Output of a DFT surrogate for possibly hypothetical materials (not calculations):

Formula & Space group & System & Theory & Remark & Result \\
\hline
Ti₈Zn₃Ni₄Ag & P6₃/mmc, No. 194 & - & ML-r2SCAN & - & bulk modulus B_0 138 GPa \\
LaGa₃PdB & P6/mmm, No. 191 & - & ML-r2SCAN & - & formation energy -0.55 eV/atom \\
H₂P₂Se₆ & C2/m, No. 12 & (31-2) facet & ML-r2SCAN+rVV10 & - & surface energy per unit area 0.19 J/m² \\
ScPd/β-Ga₂O₃(010) metal-semiconductor junction & - & - & ML-r2SCAN with HSE06 band edges & this method failed a lab check & electron Schottky barrier 0.07 eV \\
Sc3Hf on amorphous HfO2 & - & - & ML-r2SCAN & a learned potential made the glass; this method failed a lab check & effective work function 3.37 eV \\
glassy 24.2Ta₂O₅–44.7SiO₂–18.6ZrO₂–12.4HfO₂ (mol%) & - & - & ML-r2SCAN with HSE06's shift & a learned potential made the glass; this method failed a lab check & predicted Tauc-plot optical bandgap 5.07 eV \\
Y₃HfAl₄ & P4₂/mnm, No. 136 & - & ML-r2SCAN & - & bulk modulus B_0 76 GPa \\
SbPS3 & P21/m & (111) surface & ML-r2SCAN+rVV10 & - & valence band maximum below the vacuum level 5.68 eV \\